# A fitted model's guesses for possibly hypothetical materials

| Compound | Space group | Case | Method | Remark | Result |
|---|---|---|---|---|---|
| Ag7Zn2 | P-62m | - | ML-DFT (r2SCAN) | - | plasma frequency 7.78 eV |
| K₄Mg₂SnSi₉Te₂₄ | P4/n | - | ML-hybrid DFT (HSE06) | - | predicted band gap 1.39 eV |
| Li₃SbO | Fm-3m | - | ML-hybrid DFT (HSE06) | - | predicted band gap 0.00 eV |
| ScFeTe₃ | Cmc2₁ | boron atom occupying an iron lattice site, under the most favorable growth conditions for the defect | ML-r2SCAN+rVV10 with HSE06 band edges | further charges may be stable | formation energy with Fermi level in mid gap 1.37 eV |
| RhO2 on SiGe(001) | - | - | ML-r2SCAN with HSE06 band edges | this method failed a lab check | electron barrier 0.77 eV |
| SmDyAl₃PO₁₀ | P2₁ | - | ML-DFT (r2SCAN) | - | hole mass 6.6 m_e |
| trigonal MgCl₂(0001)/cubic Si(100) | - | - | ML-r2SCAN+rVV10 | this method failed a lab check | work of separation 0.19 J/m² |
| KNbO3/BaHf0.75Ge0.25O3 on KNbO3(001) | - | - | an ML model of a dielectric-dependent hybrid+SOC | this method failed a lab check | electron barrier from the first layer into the second 2.92 eV |
| Tm₃S₂(0001) | R-3m | - | an ML model of the study of adsorption in HSE06 (starting from r2SCAN+rVV10's structures) | - | adsorption energy of S by HSE06 -3.86 eV |
| ZnSc2O4 | P21/m | Na on Zn's site | ML-r2SCAN with HSE06 band edges | further charges may be stable | transition level above valence band (0/-1) 0.80 eV |
| Nb2Te3S | P3m1 | - | ML-DFT (r2SCAN) | - | bulk modulus 29.5 GPa |
| Ta₃MgGa₃ | Cm | - | ML-DFT (r2SCAN) | - | predicted band gap 0.00 eV |
| Ti₃N₄(111) | Cmcm | - | ML-DFT-PBEsol | - | work function 4.84 eV |
| amorphous Y43Al35Si22 oxynitride with 25% N | - | - | an ML model of a learned potential | - | density 4.02 g/cm³ |
| CsK(O2)Cl | Cm | - | ML-r2SCAN+rVV10 | - | hole mass 7.0 m_e |
| NbTe2S2 | C2/c | (011) surface | ML-r2SCAN+rVV10 | - | surface energy 0.22 J/m² |
| Co₂TiS₄ | Fd-3m | - | ML-r2SCAN and HSE06 | - | static dielectric constant 14.3 |
| Re in Ti at 850 K | - | - | ML-DFT (r2SCAN) | - | free energy of segregation to grain boundaries -0.44 eV |
| C₃₄H₃₂N₄O₈Zn₂ | P-1 | - | ML-r2SCAN+rVV10 | - | formation energy -0.26 eV per atom |
| TiNiP | Pnma | - | ML-DFT (r2SCAN) | without LO-TO splitting | highest zone-center phonon 412 cm⁻¹ |
| LaHoSi₂O₇ | P-1 | - | ML-DFT (r2SCAN) | - | shear modulus 56 GPa |
| Ca₂Se₂S₆ | P2₁/c | arsenic atom occupying a sulfur lattice site | ML-hybrid DFT (HSE06) | further charges may be stable | transition level above valence band (0/-1) 1.33 eV |
| AgAlTeSe | I2₁2₁2₁ | at T = 300 K | ML-DFT (r2SCAN) | - | isotopically pure lattice thermal conductivity 0.68 W/(m K) |
| a-La₂O₃–Al₂O₃ (78 mol% La₂O₃, 22 mol% Al₂O₃) | - | - | ML-r2SCAN+rVV10 | a learned potential made the glass | density 5.75 g/cm³ |
| Au(111) on a Li₂CO₃(001) substrate | - | - | ML-r2SCAN+rVV10 with HSE06 band edges | - | electron barrier 4.66 eV |
| BaMg(SiO₃)₂ | P2₁/c | - | ML-r2SCAN+rVV10 | - | shear modulus 45.4 GPa |
| a-ZrO₂–SrO–Sc₂O₃ (85.1 mol% ZrO₂, 12.3 mol% SrO, 2.6 mol% Sc₂O₃) | - | - | ML-r2SCAN+rVV10 | a learned potential made the glass | density 5.26 g/cm³ |
| CuSrF₅ | C2/c | Cu–Sr exchange defect, charge: 0 | ML-DFT (r2SCAN) | - | energy to exchange two nearby atoms 3.22 eV |
| a-Y₀.₅₁Si₀.₄₄Ti₀.₀₅O₁.₆₂N₀.₀₉ | - | - | ML-DFT (r2SCAN) | a learned potential made the glass | formation energy -3.29 eV/atom |
| Zr(0001) on ZrO2(101) (tetragonal zirconia structure) | - | - | ML-r2SCAN+rVV10 with HSE06 band edges | - | electron barrier 1.12 eV |
| Li₅AlO₄ | Pbca | chromium atom occupying a lithium lattice site | ML-hybrid DFT (HSE06) | further charges may be stable | transition level above valence band (0/-1) 5.97 eV |
| hexagonal TaS₂(0001)/trigonal Mg₃Sb₂(0001) | - | - | ML-r2SCAN+rVV10 | this method failed a lab check | work of separation 0.97 J/m² |